# ML estimates for real and hypothetical materials

ML-r2SCAN+rVV10 gives a-Hf0.51Sc0.25La0.24OxNy (N/(N+O) = 0.28) (remark: a learned potential made the glass) a Young's modulus E of 125 GPa.
ML-DFT-HSE06 predicts that the (10-11) surface plane of NaTmS2 (R-3m, rhombohedral) (from the bulk band edges) (remark: 4f levels left out) has an ionization energy of 5.73 eV.